orthorhombic MoTb₃B₇(130) slab (space group Cmcm, no. 63)
functional: an ML model of the study of adsorption in HSE06+D4 (starting from r2SCAN+rVV10's structures)
ΔE_ads of O (HSE06-D4): -2.9 eV

tetragonal UBaGeO₆(112) slab (space group P4₂/m, no. 84)
functional: ML-RPBE
ΔE_ads(CO) at the RPBE level: -0.1 eV

Hf2MgIn4Cu15 (space group P-3), (10-11) surface
functional: ML-DFT (r2SCAN)
E_ads of NH₃ (r2SCAN): -1.2 eV

tetragonal Cu₄Pt₂Co(001) slab (space group I4/mmm, no. 139)
functional: ML-DFT (r2SCAN)
meta-GGA (r2SCAN) adsorption energy for *H: -0.3 eV